Neither calculated nor measured, every value below is a machine-learned model's estimate of what the named method would find. Some random noise has been added.

Property: interfacial work of separation (both surfaces relaxed, impurity retained by the one that binds it more strongly); system: the CuZn(110)/La2O3(0001) (A-type sesquioxide structure) interface after the addition of Cl at 5.3 atoms per nm² (remark: this method failed a lab check: a work of adhesion's change between two substrates); estimated r2SCAN+rVV10 value: about 0.52 J/m2.
The estimated HSE06 data give the pair binding energy for the C_i defect adjacent to the Co_i defect in SiGe, ordered as zinc blende (the real alloy is random) (remark: all defects neutral) as 1.2 eV.
This section concerns a defect pair in rutile GeO2 with vanadium occupying one Ge site next to substitutional Ni on the Ge site, whose neutral-pair binding energy (positive when the pair is more stable than its separate neutral parts) in estimated HSE06 is 2.9 eV.
Result for the Ag(111)-on-tetragonal zirconia-type ZrO2(001) interface carrying 7.0 atoms of Cl per square nanometre (remark: not checked against measurements), estimated r2SCAN level, separation energy per unit area (after relaxation, impurity kept on the side that minimizes the energy): 0.19 J/m2.
Property: complex binding energy (sum of the two neutral formation energies minus that of the neutral pair); system: the 1NN complex of an interstitial C atom with the Mo interstitial in silicon; estimated HSE06 value: about 0.9 eV.
The value we adopt for the estimated HSE06 neutral binding energy (referenced to the two isolated neutral defects, positive if pairing is favoured) of a complex of interstitial Cr and one Cu atom in place of a host Ge atom at nearest-neighbour separation in SiGe (F-43m) is 1.8 eV.
Property: capture energy (drop in energy on adding one neutral interstitial to the neutral cluster); system: the Nb_i defect trapped by a single Ge4V defect in silicon; estimated HSE06 value: 2.7 eV.
We report the estimated HSE06 interstitial-to-cluster binding energy for an extra Cl atom between lattice sites trapped by the vacancy-centred SV cluster in germanium (remark: all defects neutral) as 2.97 eV.
If estimated HSE06 is used for the nearest-neighbour pair of one Co atom in an interstitial position and substitutional Pt on the Ge site in SiGe, ordered as zinc blende (the real alloy is random), the resulting pairing energy (isolated neutral defects minus neutral pair, positive if bound) is 1.6 eV.
Density functional theory with estimated r2SCAN puts the energy of segregation (dopant at the optimal interface site minus dopant in the semiconductor) for an interstitial Ta atom at the interface of Ge(001) with an overlayer of ZrGa2 (relaxed from COD 1522709) (remark: an idealized interface) at -3.4 eV.
Our estimated r2SCAN estimate of the dopant segregation energy for the C_i defect at the buried interface of Zr5Ge3-covered SiGe(001) (remark: an idealized interface) is -1.8 eV.
What does estimated HSE06 give for the overall binding energy of the dopant-decorated vacancy Se2N2V in Si (remark: all defects neutral)? 10.9 eV.
The short answer is that the estimated r2SCAN+rVV10 relaxed separation work for Mo(110) in contact with polar orthorhombic hafnia-type ZrO2(210) across an interface containing C at 6.0 atoms per nm² (remark: this method failed a lab check: a work of adhesion's change between two substrates) is 1.1 J/m2.
For reference, the estimated HSE06 interstitial trapping energy (energy before capture minus energy after, neutral charge states throughout) for the Nb_i defect attached to the vacancy-centred Se4V cluster in germanium is 1.9 eV.
For C occupying one N site directly beside Bi occupying one N site in β-Si3N4, the binding energy (neutral pair relative to its separate neutral parts, positive if bound) at the estimated HSE06 level of theory is 2.5 eV.
Estimated HSE06 neutral binding energy (referenced to the two isolated neutral defects, positive if pairing is favoured) for one Ni atom in place of a host Ge atom and an interstitial B atom side by side in germanium: 3.2 eV.
